Calculated results with some random noise added

approximate HSE06 predicts that Mg on Al's site next to Zr on Al's site in wurtzite AlN in P63mc (remark: at or just beyond a band edge in HSE06) has a (2-/-) CTL below the CBM of -0.33 eV. approximate HSE06 gives a nearest-neighbor La_Al–H_i pair in sapphire (aluminium oxide) a (+/2+) CTL below the CBM of 7.72 eV. approximate HSE06 gives a nearest-neighbor P_Ge–H_i pair in Ge (germanium) (remark: at or just beyond a band edge in HSE06) a (0/2+) CTL below the CBM of 0.84 eV. approximate HSE06 predicts that C on B's site next to C on B's site in BN in F-43m has a (+/2+) CTL below the CBM of 1.65 eV. approximate HSE06 predicts that a V_Ga center in GaSb (gallium antimonide) has a (2-/-) CTL below the CBM of 0.82 eV. approximate HSE06 predicts that Ga on Ti's site next to a vacancy of O in rutile TiO2 in P42/mnm (remark: sensitive to the host's soft mode) has a (0/+) CTL below the CBM of 0.34 eV. approximate HSE06 gives C on N's site next to Ca on Ga's site in wurtzite GaN in P63mc a (2-/-) CTL below the CBM of 0.66 eV. approximate HSE06 gives a nearest-neighbor V_Si–H_i pair in Si2N2O (disilicon dinitride oxide) in Cmc2_1, orthorhombic (remark: the host may rearrange around v_Si–H_i(+1); the host may rearrange around v_Si–H_i(-1)) a (-/+) CTL below the CBM of 4.29 eV. approximate HSE06 gives Al on Hf's site next to Ti on Hf's site in HfO2 in Pca21 (remark: the host may rearrange around Al_Hf–Ti_Hf(+1)) a (0/+) CTL below the CBM of 5.59 eV. approximate HSE06 predicts that N on O's site next to Si on Hf's site in HfSiO4 in I41/amd (remark: N_O–Si_Hf(+4) may not be converged) has a (3+/4+) CTL below the CBM of 6.86 eV. approximate HSE06 predicts that interstitial F next to interstitial H in CaF2 in Fm-3m has a (2-/0) CTL below the CBM of 2.41 eV. approximate HSE06 gives a nearest-neighbor Zn_Cu–Zn_Cu pair in cuprite (dicopper oxide) a (+/2+) CTL below the CBM of 0.9 eV.